Estimated by a model fitted to DFT

Calculations on a complex of the W-on-Hf substitution and C at an interstitial site at nearest-neighbour separation in monoclinic HfO2 with ML-estimated HSE06 (remark: shallow levels aren't counted) yield a position of the -2/-3 level above the VBM of 5.13 eV.